Surrogate-model predictions

According to ML-predicted HSE, diffusion of interstitial iron in beryllia (P6₃mc) (wurtzite, +1 charge state) has a migration barrier of 0.77 eV. According to surrogate r²SCAN, diffusion of interstitial boron in yttrium aluminum garnet (Ia3̄d) (garnet, -1 charge state) has a migration barrier of 1.26 eV. At the ML-estimated HSE level, Ca migration by the vacancy mechanism in Ge (Fd-3m) (diamond-cubic, on Ge's site, paired with a vacancy of Ge, charge -4) shows a migration barrier of 2 eV. At the surrogate r²SCAN level, diffusion of the Cu_Ga-V_Ga complex in gallium antimonide (F4̄3m) (zinc-blende, +1 charge state) shows a migration barrier of 1.42 eV. At the ML-r²SCAN level, diffusion of interstitial phosphorus in silicon dioxide (P3₂21) (α-quartz, +3 charge state) shows a migration barrier of 0.97 eV. At the ML-estimated HSE level, diffusion of interstitial manganese in hafnium orthosilicate (I4₁/amd) (zircon-type, +2 charge state) shows a migration barrier of 0.48 eV. At the ML-r²SCAN level, diffusion of interstitial chromium in boron nitride (P6₃/mmc) (hexagonal, +3 charge state) shows a migration barrier of 0.9 eV. According to ML-estimated HSE, B migration by the vacancy mechanism in Y2O3 (Ia-3) (bixbyite, on Y's site, paired with a vacancy of Y, charge -3) has a migration barrier of 2.18 eV. According to ML-predicted HSE, diffusion of the Zr_Ca-V_Ca complex in calcium fluoride (Fm3̄m) (fluorite-type, -2 charge state) has a migration barrier of 2.56 eV. At the ML-HSE level, Fe migration by the vacancy mechanism in SiC (P63mc) (4H, on C's site, paired with a vacancy of C, charge 0) shows a migration barrier of 4.98 eV. According to surrogate HSE, diffusion of interstitial antimony in zirconium oxide (P4₂/nmc) (tetragonal, +3 charge state) has a migration barrier of 1.87 eV. According to surrogate r²SCAN, diffusion of interstitial vanadium in indium(III) phosphide (F4̄3m) (zinc-blende, +2 charge state) has a migration barrier of 1.38 eV. According to estimated r²SCAN, diffusion of interstitial rhenium in aluminium oxide (C2/m) (θ-phase, +2 charge state) has a migration barrier of 1.16 eV. At the estimated r²SCAN level, diffusion of interstitial lanthanum in tungsten diselenide (P6₃/mmc) (bulk 2H, +3 charge state) shows a migration barrier of 1.61 eV. According to surrogate r²SCAN, diffusion of the F_Se-V_Se complex in zinc(II) selenide (F4̄3m) (zinc-blende, +1 charge state) has a migration barrier of 2.21 eV. According to estimated r²SCAN, diffusion of interstitial platinum in aluminum nitride (P6₃mc) (wurtzite, +2 charge state) has a migration barrier of 1.79 eV. According to estimated HSE, Ta migration by the interstitial mechanism in GaAs (F-43m) (zinc-blende, charge +3) has a migration barrier of 1.78 eV. At the ML-r²SCAN level, diffusion of interstitial indium in stannous oxide (P4/nmm) (tetragonal, +3 charge state) shows a migration barrier of 0.79 eV. At the estimated r²SCAN level, diffusion of interstitial tin in scandium(III) oxide (Ia3̄) (bixbyite, +4 charge state) shows a migration barrier of 2.12 eV. At the ML-estimated r²SCAN level, diffusion of the Mn_Cd-V_Cd complex in cadmium telluride (F4̄3m) (zinc-blende, -2 charge state) shows a migration barrier of 1.23 eV. At the ML-predicted r²SCAN level, diffusion of the As_C-V_C complex in carbon (Fd3̄m) (diamond-cubic, neutral) shows a migration barrier of 7.82 eV. According to estimated r²SCAN, Hf migration by the interstitial mechanism in Si2N2O (Cmc21) (orthorhombic, charge 0) has a migration barrier of 1.16 eV. According to ML-predicted r²SCAN, Be migration by the interstitial mechanism in ZnS (F-43m) (zinc-blende, charge +2) has a migration barrier of 0.8 eV. At the ML-estimated r²SCAN level, diffusion of interstitial cadmium in germanium oxide (P3₁21) (α-quartz, +2 charge state) shows a migration barrier of 0.26 eV.